compound  symmetry  method  Debye temperature [K]
Ba₂NiF₉  No. 5  ML-r2SCAN+U  262
IrAg₄Au₄  No. 139  ML-r2SCAN meta-GGA  191
YPdCu  No. 12  ML-r2SCAN meta-GGA  230
Fe2Ga2Si  P-3m1  ML-r2SCAN meta-GGA  438
Si₇Se₄S₁₀  No. 72  ML-r2SCAN+rVV10  190
ordered SrMgMnTe₂.₅Se₁.₅  No. 5  ML-r2SCAN+rVV10  163
Rb₂BaLa₂Be₃Se₈  No. 122  ML-r2SCAN meta-GGA  239
Mg2GeS3  P-3m1  ML-r2SCAN+rVV10  487